Predictions of a model fitted to DFT (not simulated directly):

formula & space group & method & remark & result \\
\hline
CaGeSi & No. 187 & ML-r2SCAN & - & cohesive energy of the solid 3.96 eV/atom \\
La$_{3}$Ir$_{2}$Sn$_{7}$ & No. 65 & ML-r2SCAN & probably metallic, and in good metals electrons carry most of the heat & minimum lattice thermal conductivity κ$_{min}$ 0.505 W/m-K \\